| Crystal | Symmetry | Functional | Remark | Result |
|---|---|---|---|---|
| amorphous La51As49 oxynitride with 12% N | - | ML-DFT (r2SCAN) | a learned potential made the glass | formation energy E<sub>f</sub> -2.66 eV atom⁻¹ |
| IrSn on β-Ga2O3(-201) | - | ML-r2SCAN with HSE06 band edges | this method failed a lab check | barrier height Φ<sub>Bn</sub> 0.69 eV |
| Li2FeSnO4 | I-4m2 | ML-r2SCAN+U and HSE06 | - | low-frequency dielectric constant 21.8 |
| glassy Ge<sub>53</sub>Te<sub>38</sub>Se<sub>9</sub> | - | ML-r2SCAN+rVV10 | a learned potential made the glass | ΔE<sub>f</sub> 0.05 eV atom⁻¹ |